Surrogate-model predictions

| Formula | Space group | System | Functional | Remark | Result |
|---|---|---|---|---|---|
| Ge | - | (S_Ge–C_i) defect complex | ML-hybrid DFT (HSE06) | - | complex binding energy for neutral defects (positive if bound) 2.15 eV |
| hafnon (HfSiO4) | - | (Ge_Si–Zr_Hf) defect complex | surrogate hybrid DFT (HSE06) | shallow levels aren't counted | (0/2-) CTL above the VBM 5.76 eV |
| monoclinic HfO2 | - | (Be_Hf–N_O) defect complex | ML-hybrid DFT (HSE06) | shallow levels aren't counted | (0/3-) CTL above the VBM 2.75 eV |
| zinc-blende SiGe | No. 216 | (S_Ge–O_i) defect complex, chemically ordered alloy | estimated hybrid DFT (HSE06) | - | complex binding energy for (S_Ge-O_i)^0 from S_Ge^0 + O_i^0 (positive if bound) 0.71 eV |